Learned estimates of DFT results for known or invented materials:

ML-r2SCAN run on β-Ga2O3 (100) contacted by NbSi2 finished: γ_int = 1.0 J/m2